Estimated by a model fitted to DFT

ML-estimated HSE06 run on HfO2 in Pca21, La replacing a Hf atom paired with a Si atom occupying an O site finished: association energy for La_Hf(-1) + Si_O(-2) → La_Hf–Si_O(-3) = -0.15 eV
ML-estimated HSE06 run on wurtzite GaN, complex of the Cu-on-Ga substitution and C occupying one N site at nearest-neighbour separation finished: binding energy (positive if they attract) (C_N(+3) + Cu_Ga(0) + h⁺ → C_N–Cu_Ga(+4)) = 4.31 eV